Values estimated by a neural network for known or invented materials (not simulated directly).

KLiS4 (C2/c) by ML-r²SCAN (remark: without LO-TO splitting) → highest optical phonon frequency at Γ 526 cm⁻¹
Re(0001) on Li2SiO3(100) (lithium metasilicate structure) by ML-r²SCAN+rVV10 with HSE06 band edges → n-type barrier height 3.1 eV